Surrogate-model predictions

monoclinic HfO2 (P21/c, No. 14), complex formed by a Hf-site vacancy and a N interstitial
functional: ML-estimated HSE06 hybrid DFT
binding energy of the complex for V_Hf′′′′ + N_i^{••} ⇌ (V_Hf–N_i)′′ (positive means attraction): 4.74 eV

3C-CSi, complex formed by a Sb atom occupying a C lattice site and a C-site vacancy
functional: ML-estimated HSE06 hybrid DFT
remark: shallow levels aren't counted
(+/0) level's depth below the conduction band minimum: 0.11 eV